None of the values below was calculated or measured; each is a machine-learned estimate of what the named method would yield. Some random noise has been added.

The entry for β-Ga2O3 containing La substituting for Ga and Te on the O sublattice as nearest neighbours records the ML-estimated HSE06 neutral binding energy (referenced to the two isolated neutral defects, positive if pairing is favoured) as about -0.4 eV.
According to ML-estimated r2SCAN, the impurity-modified work of separation for Bi(0001) deposited over 4.3e14 C atoms per square centimetre on NiSi(210) (MnP structure) (remark: not checked against measurements) equals about 0.6 J/m2.
The ML-estimated r2SCAN prediction for the relaxed work of separation of an overlayer of Au(001) on Sc2O3(110) (bixbyite structure) with 5.9 atoms of H per square nanometre at the buried interface (remark: not checked against measurements) is 0.5 J/m².
For the Pd-on-Sc substitution adjacent to interstitial W in Sc2O3 (Ia-3), the neutral complex binding energy at the ML-estimated HSE06 level of theory is 3.5 eV.
For the amorphous Al2Si2O7/Ge(001) heterointerface hosting a single Ru interstitial (remark: an idealized interface; a learned potential made the glass), the ML-estimated r2SCAN segregation energy (negative when the best interface site is more stable than a site inside the semiconductor) is about -0.84 eV.
Evaluating the neutral-pair binding energy (positive when the pair is more stable than its separate neutral parts) for Mo substituting for Ge and substitutional Pt on the Ge site in adjacent positions in the Ge (Fd-3m) lattice with ML-estimated HSE06 gives 0.2 eV.
System: La at a site normally held by Mg immediately neighbouring Sc occupying one Mg site in rock-salt MgO (remark: all defects neutral); functional: ML-estimated HSE06; binding energy: 0.25 eV.
Checked the ML-estimated HSE06 binding energy (cost of moving the two defects far apart, all species neutral) for the nearest-neighbour pair of Y occupying one Zn site and Au substituting for Zn in ZnS and got 3.6 eV.
